Estimates for ideal, clean interfaces

{"compound": "rhombohedral PdCoO2 (0001)/orthorhombic PdSe2 (001) interface", "method": "ML-predicted r2SCAN+rVV10", "remark": "this method failed a lab check: work of separation", "work of separation [J/m²]": 2.48}
{"compound": "fcc Pt (110)/monoclinic Ta2Se3 (10-1) interface", "method": "ML-predicted r2SCAN+rVV10", "work of separation [J/m²]": 1.84}
{"compound": "cubic BaS (100)/hexagonal SrAgP (10-12) interface", "method": "ML-predicted r2SCAN+rVV10", "work of separation [J/m²]": 0.76}
{"compound": "tetragonal BaTe3 (001)/cubic SrTiO3 (100) interface", "method": "ML-predicted r2SCAN+rVV10", "work of separation [J/m²]": 0.4}
{"compound": "hexagonal PdTe (10-10)/cubic FeNi3 (100) interface", "method": "ML-predicted r2SCAN+rVV10", "work of separation [J/m²]": 2.5}
{"compound": "P6/mmm ZrB2(11-20) on Fm-3m NaI(110)", "method": "ML-predicted r2SCAN+rVV10", "remark": "this method failed a lab check: work of separation", "work of separation [J/m²]": 0.78}
{"compound": "delafossite PtCoO2 (11-20)/fcc Ag (100) interface", "method": "ML-predicted r2SCAN+rVV10", "work of separation [J/m²]": 1.81}
{"compound": "P-3m1 AgScSe2(10-10) on Pnma Ca3AsN(100)", "method": "ML-predicted r2SCAN+rVV10", "work of separation [J/m²]": 0.78}